Estimated by a model fitted to DFT

* monoclinic HfO2 (P21/c), S on O's site next to interstitial Cr: surrogate HSE06 binding energy for neutral pair from neutral constituents (positive = bound) 0.62 eV